Calculated results with some random noise added

Within approximate HSE, Si on Hf's site next to Ti on Hf's site in monoclinic HfO2 (P21/c) is found to have a binding energy (positive if they attract) (Si_Hf(+1) + Ti_Hf(0) → Si_Hf–Ti_Hf(+1)) of 0.22 eV.